Surrogate-model predictions

## diamond cubic Si in Fd-3m, cubic, pair made of a substitutional Te atom and interstitial Li
ML-predicted hybrid DFT (HSE06) results
E_b (Te_Si^{1+} + Li_i^{1+} ⇌ (Te_Si-Li_i)^{2+}, positive means attraction): -0.24 eV

## low quartz (O2Si), pair made of a Ca substitutional on Si and a Ga substitutional on Si
ML-estimated hybrid DFT (HSE06) results
E_b (Fermi level in the middle of the gap, positive means attraction): -1.08 eV

## 2H-S2W, pair made of a Zn substitutional on W and interstitial O
estimated hybrid DFT (HSE06) results
E_b (Fermi level at the valence band maximum, positive means attraction): 0.65 eV

## A-type La2O3, pair made of a Ta substitutional on La and interstitial C
estimated hybrid DFT (HSE06) results
E_b (neutral defects, positive means attraction): 3.47 eV

## C in Fd-3m, Mg on C's site next to interstitial Co
surrogate hybrid DFT (HSE06) results
E_b (neutral defects, positive means attraction): 5.14 eV

## HfO2 in Pca21, Na on Hf's site next to interstitial Ni
surrogate hybrid DFT (HSE06) results
E_b (Na_Hf^{2-} + Ni_i^{2+} ⇌ (Na_Hf-Ni_i)^{0}, positive means attraction): 2.59 eV

## rutile O2Ti, pair made of a Br substitutional on O and a Mg substitutional on Ti
estimated hybrid DFT (HSE06) results
E_b (Br_O^{3+} + Mg_Ti^{0} ⇌ (Br_O-Mg_Ti)^{3+}, positive means attraction): 0.83 eV

## wurtzite GaN in P63mc, W on Ga's site next to Zn on Ga's site
estimated hybrid DFT (HSE06) results
E_b (W_Ga^{2+} + Zn_Ga^{1-} ⇌ (W_Ga-Zn_Ga)^{1+}, positive means attraction): 1.04 eV

## 4H-CSi in P6_3mc, hexagonal, pair made of a Ga substitutional on C and an O substitutional on C
surrogate hybrid DFT (HSE06) results
E_b (Ga_C^{1-} + O_C^{0} ⇌ (Ga_C-O_C)^{1-}, positive means attraction): 0.98 eV

## monoclinic GaInO4Zn in P2/m, monoclinic, pair made of a Lu substitutional on In and a Sr substitutional on Ga, ordered alloy phase
ML-estimated hybrid DFT (HSE06) results
E_b (neutral defects, positive means attraction): 0.09 eV

## cubic AsGa, pair made of an Ag substitutional on Ga and an As vacancy defect
ML-hybrid DFT (HSE06) results
E_b (Ag_Ga^{2-} + Vac_As^{1-} ⇌ (Ag_Ga-Vac_As)^{3-}, positive means attraction): 0.52 eV

## baddeleyite (O2Zr), pair made of a Zr vacancy defect and a Zr vacancy defect
ML-predicted hybrid DFT (HSE06) results
E_b (Fermi level in the middle of the gap, positive means attraction): -1.11 eV

## θ-Al2O3, pair made of a Mg substitutional on Al and interstitial vanadium
estimated hybrid DFT (HSE06) results
E_b (neutral defects, positive means attraction): 5.47 eV

## monoclinic Ga2O3, pair made of a La substitutional on Ga and interstitial Cu
estimated hybrid DFT (HSE06) results
E_b (Fermi level in the middle of the gap, positive means attraction): 0.2 eV

## zinc-blende GaSb, pair made of a B substitutional on Ga and a N substitutional on Sb
surrogate hybrid DFT (HSE06) results
E_b (B_Ga^{0} + N_Sb^{0} ⇌ (B_Ga-N_Sb)^{0}, positive means attraction): -0.47 eV

## wurtzite AlN in P63mc, La on Al's site next to a vacancy of N
ML-estimated hybrid DFT (HSE06) results
E_b (La_Al^{0} + Vac_N^{3+} ⇌ (La_Al-Vac_N)^{3+}, positive means attraction): 2.28 eV